# Approximate values from a learned model for materials that may not exist

Formula & Method & Remark & Energy of formation (E$_{form}$) [eV atom⁻¹] \\
\hline
a-Ga$_{12}$Ge$_{23}$Si$_{31}$S$_{34}$ (at.%) & ML-r2SCAN+D3 & a learned potential made the glass & -0.28 \\
amorphous As14Ge4Se75Te7 & ML-r2SCAN+D3 & a learned potential made the glass & 0.03 \\
a-Ga$_{16}$Ge$_{34}$Se$_{38}$S$_{12}$ (at.%) & ML-r2SCAN+D3 & a learned potential made the glass & -0.27 \\
amorphous Si63Ti37 oxide & ML-r²SCAN & a learned potential made the glass & -2.94 \\
a-Ta$_{0.51}$La$_{0.29}$Si$_{0.2}$O$_{1.46}$N$_{0.44}$ & ML-r²SCAN & a learned potential made the glass & -2.70 \\
a-SiO$_{2}$-TiO$_{2}$ (molar ratio 78:22) & ML-r²SCAN & a learned potential made the glass & -2.94 \\
a-Al$_{2}$O$_{3}$–MgO–SiO$_{2}$ (34.2 mol% Al$_{2}$O$_{3}$, 49.7 mol% MgO, 16.1 mol% SiO$_{2}$) & ML-r²SCAN & a learned potential made the glass & -3.01 \\
a-Ga$_{33}$Sb$_{10}$Te$_{57}$ (at.%) & ML-r2SCAN+D3 & a learned potential made the glass & -0.23 \\
a-Al$_{2}$O$_{3}$–SiO$_{2}$–SrO (27.4 mol% Al$_{2}$O$_{3}$, 40.8 mol% SiO$_{2}$, 31.8 mol% SrO) & ML-r²SCAN & a learned potential made the glass & -3.15 \\
a-Ge$_{28}$Sb$_{3}$Te$_{69}$ (at.%) & ML-r2SCAN+D3 & a learned potential made the glass & 0.07 \\
a-Ge$_{49}$Si$_{12}$Te$_{14}$Se$_{25}$ (at.%) & ML-r2SCAN+D3 & a learned potential made the glass & -0.02 \\
a-Si$_{7}$As$_{14}$Te$_{68}$Se$_{11}$ (at.%) & ML-r2SCAN+D3 & a learned potential made the glass & 0.06 \\
a-La$_{0.73}$Si$_{0.25}$Y$_{0.02}$O$_{1.24}$N$_{0.25}$ & ML-r²SCAN & a learned potential made the glass & -3.08 \\
amorphous As51Mg35Ta14 oxynitride with 31% N & ML-r²SCAN & a learned potential made the glass & -1.89 \\
a-Ga$_{13}$As$_{7}$Te$_{21}$Se$_{59}$ (at.%) & ML-r2SCAN+D3 & a learned potential made the glass & -0.13 \\
a-Si$_{18}$As$_{4}$Te$_{78}$ (at.%) & ML-r2SCAN+D3 & a learned potential made the glass & 0.07 \\
a-Ge$_{11}$Si$_{28}$As$_{25}$Te$_{32}$S$_{4}$ (at.%) & ML-r2SCAN+D3 & a learned potential made the glass & 0.03 \\
a-SiO$_{2}$–Ta$_{2}$O$_{5}$–Sc$_{2}$O$_{3}$ (87 mol% SiO$_{2}$, 10.7 mol% Ta$_{2}$O$_{5}$, 2.3 mol% Sc$_{2}$O$_{3}$) & ML-r²SCAN & a learned potential made the glass & -2.95 \\
amorphous Al30Ta24Si23Mg23 oxide & ML-r²SCAN & a learned potential made the glass & -3.00 \\
amorphous As35Si11Ge5Te29Se20 & ML-r2SCAN+D3 & a learned potential made the glass & -0.01 \\
a-Ge$_{19}$As$_{9}$Te$_{40}$Se$_{32}$ (at.%) & ML-r2SCAN+D3 & a learned potential made the glass & -0.01 \\
amorphous Ta62Si38 oxide & ML-r²SCAN & a learned potential made the glass & -2.92 \\
a-SiO$_{2}$–SrO–MgO (66 mol% SiO$_{2}$, 29 mol% SrO, 5 mol% MgO) & ML-r²SCAN & a learned potential made the glass & -3.06 \\
amorphous Ta52Ge42Al6 oxynitride with 9% N & ML-r²SCAN & a learned potential made the glass & -2.45 \\
a-Si$_{13}$As$_{22}$Sb$_{19}$Te$_{5}$Se$_{41}$ (at.%) & ML-r2SCAN+D3 & a learned potential made the glass & -0.13 \\
amorphous Mg62Si38 oxynitride with 21% N & ML-r²SCAN & a learned potential made the glass & -2.49 \\
a-Ge$_{12}$Sb$_{18}$Te$_{59}$Se$_{11}$ (at.%) & ML-r2SCAN+D3 & a learned potential made the glass & 0.01 \\
a-Al$_{2}$O$_{3}$–Ta$_{2}$O$_{5}$–SiO$_{2}$ (43 mol% Al$_{2}$O$_{3}$, 22.3 mol% Ta$_{2}$O$_{5}$, 34.7 mol% SiO$_{2}$) & ML-r²SCAN & a learned potential made the glass & -3.02 \\
amorphous Si55Mg36Ta9 oxynitride with 21% N & ML-r²SCAN & a learned potential made the glass & -2.49 \\
a-Ga$_{10}$Ge$_{37}$S$_{53}$ (at.%) & ML-r2SCAN+D3 & a learned potential made the glass & -0.29 \\
amorphous Se65La35 oxide & ML-r²SCAN & a learned potential made the glass & -2.18 \\
amorphous Sb57Sc35Mg8 oxide & ML-r²SCAN & a learned potential made the glass & -2.44 \\